Neural-network predictions for materials that may not exist.

Calculations on PtAu₃Bi in No. 12 with ML-r²SCAN yield a reflectance (450 nm) of 57.3 %.
Calculations on YPt₂Ge in No. 63 with ML-r²SCAN yield a reflectance (450 nm) of 48.1 %.
Calculations on YFeW₂C₃ in No. 12 with ML-r²SCAN yield a reflectance (450 nm) of 44.4 %.
With ML-r²SCAN, we obtain for Sr₂CaPd₄Si₃ in No. 115 a reflectance (450 nm) of 40.1 %.
Calculations on CoPd₂S in No. 99 with ML-r²SCAN yield a reflectance (450 nm) of 50.4 %.
With ML-r²SCAN, we obtain for Y₂Ir₉B₆ in No. 191 a reflectance (450 nm) of 42.7 %.
With ML-r²SCAN, we obtain for CaNi₃Ge₂ in No. 194 a reflectance (450 nm) of 40.2 %.
Calculations on Ti9Mn4Cu2Ni3Pd6 in I-42d with ML-r²SCAN yield a reflectance (450 nm) of 52.2 %.
With ML-r²SCAN, we obtain for YMnGaCo12Pt in C2/m a reflectance (450 nm) of 57.0 %.
Calculations on Sc₄CoCu₂Nb in No. 109 with ML-r²SCAN yield a reflectance (450 nm) of 46.5 %.
With ML-r²SCAN, we obtain for Sc₃Cu₂Au in No. 123 a reflectance (450 nm) of 29.2 %.
With ML-r²SCAN, we obtain for Ru₃AlSi₁₂ in No. 123 a reflectance (450 nm) of 51.5 %.
With ML-r²SCAN, we obtain for NiRh₃Ti₂ in No. 123 a reflectance (450 nm) of 58.2 %.
Calculations on ThAg₂ in No. 191 with ML-r²SCAN yield a reflectance (450 nm) of 58.2 %.
Calculations on Ca₂Mg₂Cu in No. 36 with ML-r²SCAN yield a reflectance (450 nm) of 68.7 %.
Calculations on NaSmGe in No. 189 with ML-r²SCAN yield a reflectance (450 nm) of 48.9 %.
Calculations on SrLa₇Zn₁₆In₆Sn₆ in No. 12 with ML-r²SCAN yield a reflectance (450 nm) of 59.7 %.
Calculations on YAu₄P₂F in No. 6 with ML-r2SCAN+rVV10 yield a reflectance (450 nm) of 43.5 %.
Calculations on Ba₂YPd₄As₃ in No. 115 with ML-r²SCAN yield a reflectance (450 nm) of 36.7 %.
With ML-r²SCAN, we obtain for Hf2Zn2Pd2Rh in P63/mmc a reflectance (450 nm) of 47.3 %.
With ML-r2SCAN+rVV10, we obtain for W₂ScBiN in No. 123 a reflectance (450 nm) of 52.4 %.
Calculations on LuPdAl in No. 62 with ML-r²SCAN yield a reflectance (450 nm) of 52.6 %.
With ML-r²SCAN, we obtain for KSc₂Te₄ in No. 71 a reflectance (450 nm) of 30.1 %.
With ML-r²SCAN, we obtain for CaAgIn₆ in No. 123 a reflectance (450 nm) of 72.6 %.
With ML-r²SCAN, we obtain for HfZrNb₂Ge₂ in No. 107 a reflectance (450 nm) of 51.2 %.
With ML-r²SCAN, we obtain for ScIr2PdB in P4/mmm a reflectance (450 nm) of 53.4 %.
Calculations on BaTiSb₂ in No. 166 with ML-r2SCAN+rVV10 yield a reflectance (450 nm) of 40.0 %.
Calculations on BaAlCrPt2 in I-43m with ML-r²SCAN yield a reflectance (450 nm) of 43.7 %.
With ML-r²SCAN, we obtain for YRuNi₆ in No. 123 a reflectance (450 nm) of 60.8 %.
Calculations on VCuZnGe in No. 99 with ML-r²SCAN yield a reflectance (450 nm) of 52.9 %.
With ML-r²SCAN, we obtain for InCu₃ in No. 139 a reflectance (450 nm) of 59.7 %.
With ML-r2SCAN+rVV10, we obtain for Ge₃As₂Se₆ in No. 160 a reflectance (450 nm) of 64.3 %.